Machine-learning estimates, not calculations

Formula; Symmetry; System; Method; Result
2H-WSe2; -; Sn(W)–Ge(W) complex; ML-HSE; binding energy (positive if they attract) (Ge_W(-1) + Sn_W(-1) → Ge_W–Sn_W(-2)) -0.14 eV
rutile GeO2; P42/mnm, no. 136; V(Ge)–K(Ge) complex; surrogate HSE; binding energy (positive if they attract) (K_Ge(-2) + v_Ge(0) → K_Ge–v_Ge(-2)) 2.79 eV
α-quartz SiO2; -; Zn(Si)–Sr(Si) complex; ML-HSE; binding energy (positive if they attract) (Sr_Si(+2) + Zn_Si(0) → Sr_Si–Zn_Si(+2)) 2.6 eV
sinoite (Si2N2O); -; V(O)–W(Si) complex; ML-HSE; binding energy (positive if they attract) (between neutral defects) 1.51 eV
alpha-Al2O3; -; complex formed by a vanadium interstitial and substitutional yttrium on the aluminum site; estimated HSE; binding energy (positive if they attract) (Y_Al(0) + vanadium_i(0) → Y_Al–vanadium_i(0)) 0.57 eV
4H-SiC; P63mc; B on Si's site next to Ba on Si's site; ML-predicted HSE; binding energy (positive if they attract) (Fermi level at mid-gap) 1.01 eV
monoclinic HfO2; P21/c; Ca on Hf's site next to Mo on Hf's site; estimated HSE; binding energy (positive if they attract) (Ca_Hf(0) + Mo_Hf(+2) → Ca_Hf–Mo_Hf(+2)) 0.19 eV
InP; -; Cu(i)–Cl(P) complex; estimated HSE; binding energy (positive if they attract) (Cl_P(+2) + Cu_i(+1) → Cl_P–Cu_i(+3)) -0.62 eV
BN; F-43m, no. 216; Ni(i)–Al(B) complex; ML-HSE; binding energy (positive if they attract) (Al_B(0) + Ni_i(+1) → Al_B–Ni_i(+1)) 0.17 eV
rutile SnO2; -; Si(Sn)–Ca(Sn) complex; ML-estimated HSE; binding energy (positive if they attract) (between neutral defects) 1.09 eV
monoclinic ZrO2; -; W(Zr)–As(Zr) complex; ML-predicted HSE; binding energy (positive if they attract) (As_Zr(-1) + W_Zr(+2) → As_Zr–W_Zr(+1)) 0.81 eV
hexagonal La2O3; -; Ni(La)–In(La) complex; ML-estimated HSE; binding energy (positive if they attract) (In_La(0) + Ni_La(-2) → In_La–Ni_La(-2)) 0.23 eV
2H-MoS2; P63/mmc; Mg on Mo's site next to interstitial N; ML-HSE; binding energy (positive if they attract) (Mg_Mo(-2) + N_i(+1) → Mg_Mo–N_i(-1)) 1.72 eV
C; Fd-3m, no. 227; O(i)–Ba(C) complex; ML-predicted HSE; binding energy (positive if they attract) (between neutral defects) 3.62 eV
alpha-SnO; P4/nmm; vacancy of O next to interstitial Cl; ML-HSE; binding energy (positive if they attract) (v_O(0) + Cl_i(+1) → v_O–Cl_i(+1)) 1.38 eV
AlN; -; C(i)–Ge(Al) complex; ML-HSE; binding energy (positive if they attract) (Ge_Al(-1) + C_i(-2) → Ge_Al–C_i(-3)) 0.55 eV
anatase TiO2; I41/amd, no. 141; Sn(Ti)–Sn(Ti) complex; estimated HSE; binding energy (positive if they attract) (Fermi level at the conduction band's bottom) -0.05 eV
CuAu-I ordered InGaAs2; P-4m2; Cl on As's site next to Si on Ga's site, an ordered alloy; ML-HSE; binding energy (positive if they attract) (between neutral defects) 0.26 eV
cubic BAs; F-43m; interstitial H next to interstitial Na; ML-HSE; binding energy (positive if they attract) (H_i(-1) + Na_i(+1) → H_i–Na_i(0)) 1.11 eV
Si; -; Si(i)–Fe(i) complex; ML-estimated HSE; binding energy (positive if they attract) (Fe_i(+1) + Si_i(+1) → Fe_i–Si_i(+2)) 0.79 eV
zinc-blende SiGe; -; Cr(i)–B(Si) complex, long-range-ordered alloy; ML-HSE; binding energy (positive if they attract) (Fermi level at the valence band's top) 0.87 eV
wurtzite GaN; P63mc; Hf on Ga's site next to O on N's site; ML-HSE; binding energy (positive if they attract) (Hf_Ga(+1) + O_N(+1) + 2 e⁻ → Hf_Ga–O_N(0)) -0.25 eV
HfSiO4; I41/amd; Si on Hf's site next to interstitial vanadium (V, which isn't a vacancy); estimated HSE; binding energy (positive if they attract) (Si_Hf(0) + vanadium_i(0) → Si_Hf–vanadium_i(0)) 2.96 eV
InGaZnO4; P2/m, no. 10; Zr(Zn)–Ba(Zn) complex, long-range-ordered alloy; estimated HSE; binding energy (positive if they attract) (Fermi level at the conduction band's bottom) 0.19 eV
sphalerite (ZnS); -; Si(S)–Cl(S) complex; estimated HSE; binding energy (positive if they attract) (Cl_S(+1) + Si_S(+2) → Cl_S–Si_S(+3)) -0.57 eV
HfZrO4; Pc, no. 7; H(i)–S(O) complex, long-range-ordered alloy; ML-HSE; binding energy (positive if they attract) (S_O(+4) + H_i(+1) → S_O–H_i(+5)) -0.3 eV
Ge; -; Fe(i)–B(Ge) complex; surrogate HSE; binding energy (positive if they attract) (between neutral defects) 0.94 eV
beta-Ga2O3; C2/m, no. 12; H(i)–C(i) complex; surrogate HSE; binding energy (positive if they attract) (C_i(+1) + H_i(+1) → C_i–H_i(+2)) -0.19 eV
rhombohedral LaAlO3; -; Li(i)–La(i) complex; estimated HSE; binding energy (positive if they attract) (La_i(+3) + Li_i(+1) → La_i–Li_i(+4)) -0.19 eV
wurtzite BeO; -; W(Be)–O(Be) complex; ML-estimated HSE; binding energy (positive if they attract) (Fermi level at mid-gap) 2.48 eV
GaP; -; Na(Ga)–Cd(Ga) complex; ML-estimated HSE; binding energy (positive if they attract) (between neutral defects) 0.44 eV
CdTe; -; I(Te)–I(Te) complex; surrogate HSE; binding energy (positive if they attract) (I_Te(+1) + I_Te(+1) → I_Te–I_Te(+2)) -0.21 eV